Estimates for ideal, clean interfaces

According to ML-predicted r²SCAN+rVV10, a film of Zr(101̄1) (P6₃/mmc) on TaRuSb(100) (F4̄3m) (remark: this method failed a lab check: work of separation) has a work of separation W_sep of 3.2 J m⁻².
At the ML-predicted r²SCAN+rVV10 level, a film of Cu(111) (Fm3̄m) on MnAs(101̄1) (P6₃/mmc) shows a work of separation W_sep of 2.2 J m⁻².
According to ML-predicted r²SCAN+rVV10, Pnma Pd3B(001) on I4/mmm Na2HgO2(110) (remark: this method failed a lab check: work of separation) has a work of separation W_sep of 1.3 J m⁻².
According to ML-predicted r²SCAN+rVV10, I-42d CdSnAs2(100) on F-43m CdS(110) has a work of separation W_sep of 0.5 J m⁻².
At the ML-predicted r²SCAN+rVV10 level, Pd(001) deposited on rock salt-type ZrC(110) (remark: this method has passed no lab check, and failed one on pairs that react) shows a work of separation W_sep of 4.3 J m⁻².
At the ML-predicted r²SCAN+rVV10 level, a film of Ta₄AlC₃(0001) (P6₃/mmc) on CdGeAs₂(100) (I4̄2d) (remark: this method failed a lab check: work of separation) shows a work of separation W_sep of 3 J m⁻².
At the ML-predicted r²SCAN+rVV10 level, Fd-3m LaRu2(110) on R-3m Cs2O(10-14) (remark: this method failed a lab check: work of separation) shows a work of separation W_sep of 1.6 J m⁻².
At the ML-predicted r²SCAN+rVV10 level, a film of Ra(110) (Im3̄m) on VIr₃(100) (Pm3̄m) shows a work of separation W_sep of 2.5 J m⁻².
At the ML-predicted r²SCAN+rVV10 level, a film of Tl(0001) (P6₃/mmc) on ScRh₃(111) (Pm3̄m) shows a work of separation W_sep of 2.2 J m⁻².
According to ML-predicted r²SCAN+rVV10, a film of Pt(110) (Fm3̄m) on In₂Si₂O₇(110) (C2/m) (remark: this method failed a lab check: work of separation) has a work of separation W_sep of 1.5 J m⁻².
According to ML-predicted r²SCAN+rVV10, Ce(001) on TaN-ended Ta2N(11−21) (ε-Fe2N structure) (remark: this method has passed no lab check, and failed one on pairs that react) has a work of separation W_sep of 2.9 J m⁻².
At the ML-predicted r²SCAN+rVV10 level, a film of Co₂Al₉(001) (P2₁/c) on Ag₃Sn(001) (Pmmn) shows a work of separation W_sep of 1.9 J m⁻².
At the ML-predicted r²SCAN+rVV10 level, a film of YSi₂(101̄0) (P6/mmm) on ZrAl₃(101) (I4/mmm) shows a work of separation W_sep of 2.4 J m⁻².
At the ML-predicted r²SCAN+rVV10 level, a film of TaB(010) (Cmcm) on IrO₂(101) (P4₂/mnm) shows a work of separation W_sep of 5.6 J m⁻².
At the ML-predicted r²SCAN+rVV10 level, a film of Au(110) (Fm3̄m) on KrF₂(112) (I4/mmm) (remark: this method failed a lab check: work of separation) shows a work of separation W_sep of 1.1 J m⁻².
According to ML-predicted r²SCAN+rVV10, a film of KCuO₂(110) (Cmcm) on CuInS₂(101) (I4̄2d) has a work of separation W_sep of 0.6 J m⁻².
At the ML-predicted r²SCAN+rVV10 level, Pm-3m CsPbBr3(110) on F-43m AlSb(110) shows a work of separation W_sep of 0.5 J m⁻².
At the ML-predicted r²SCAN+rVV10 level, a film of TaB(010) (Cmcm) on AlN(101̄0) (P6₃mc) (remark: this method failed a lab check: work of separation) shows a work of separation W_sep of 3.1 J m⁻².
According to ML-predicted r²SCAN+rVV10, R-3m Bi4Se3(0001) on Fm-3m Ag(110) has a work of separation W_sep of 0.9 J m⁻².
At the ML-predicted r²SCAN+rVV10 level, Pb(001) on Ta2C(01−11) (anti-CdI2 structure) (remark: this method has passed no lab check, and failed one on pairs that react) shows a work of separation W_sep of 1.7 J m⁻².
According to ML-predicted r²SCAN+rVV10, a film of Ti₅Al₂C₃(0001) (R3̄m) on Nb₂AlC(0001) (P6₃/mmc) has a work of separation W_sep of 5.1 J m⁻².
According to ML-predicted r²SCAN+rVV10, a film of Nb₆C₅(111̄) (C2/m) on BaTe₂(101) (I4/mcm) (remark: this method failed a lab check: work of separation) has a work of separation W_sep of 2.4 J m⁻².
At the ML-predicted r²SCAN+rVV10 level, a film of NiTiO₃(0001) (R3̄) on Bi₂Te₃(0001) (R3̄m) shows a work of separation W_sep of 0.6 J m⁻².
At the ML-predicted r²SCAN+rVV10 level, a film of LuMg(100) (Pm3̄m) on IrAs₃(100) (Im3̄) (remark: this method failed a lab check: work of separation) shows a work of separation W_sep of 3.8 J m⁻².